Output of a DFT surrogate for materials that may not exist:

* junction between PbZr0.75Ti0.25O3 and SrSn0.5Ti0.5O3 on a (001) PbHfO3 substrate: an ML model of a dielectric-dependent hybrid + SOC (remark: this method failed a lab check) hole barrier from the first layer into the second 1.06 eV
* BaTi0.5Ge0.5O3/PbSnO3 on SrTiO3(001): an ML model of a dielectric-dependent hybrid + SOC (remark: this method failed a lab check) hole barrier from the first layer into the second -0.49 eV